These calculated values have been blurred a little, so none is exact

Calculations on a Ga–K defect pair (Ga<sub>Si</sub>–K<sub>i</sub>) in alpha-quartz SiO<sub>2</sub> with approximate HSE06 (remark: the host may rearrange around Ga_Si–K_i(-2); some electrons of Ga_Si–K_i(-2) may be the host's own; the host may rearrange around K_i(-1)) yield a pair binding energy (positive means attraction) for (Ga<sub>Si</sub>-K<sub>i</sub>)[2-] from Ga<sub>Si</sub>[-] + K<sub>i</sub>[-] of 0.6 eV.
With approximate r²SCAN, we obtain for migration of the La interstitial in ZnTe (q = +3) (remark: The r2SCAN search in the smaller supercell gave a path whose top lies 0.3 eV above this path's highest saddle in that same cell) a barrier to long-range migration in three dimensions of 0.48 eV.
With approximate r²SCAN, we obtain for Ni migration by the interstitial mechanism in YOF (R-3m) (rhombohedral, charge +2, unpaired electrons: 2) (remark: In r2SCAN the search met a form with two or more host atoms on other elements' sites, 2.5 eV under the path's top) a migration energy for two-dimensional diffusion in the (0 0 1) plane of 3.24 eV.
Calculations on N on O's site next to Zr on Al's site in α-Al2O3 (R-3c) with approximate HSE06 yield a pair binding energy (positive means attraction) for (N<sub>O</sub>-Zr<sub>Al</sub>)[+] from N<sub>O</sub>[0] + Zr<sub>Al</sub>[+] of 0.25 eV.